Approximate values from a learned model for possibly hypothetical materials (not first-principles results)

According to ML-HSE06, the (100) surface of IrPSe [P213] (from the bulk band edges) has an ionization potential (IP) of 6.1 eV.
At the ML-r2SCAN+rVV10 level, As4Se7S4 [P-3m1] (remark: without LO-TO splitting) shows a highest phonon wavenumber at q = 0 (without LO–TO splitting) of 365 cm^-1.
According to ML-r2SCAN+rVV10, tetragonal MgF2(100) with a cubic YIr2(100) overlayer (remark: this method failed a lab check) has a work of separation of 1.0 J/m2.
At the ML-r2SCAN level, MoZrCs2O6 [Fm-3m] shows an effective mass of holes of 2.3 m0.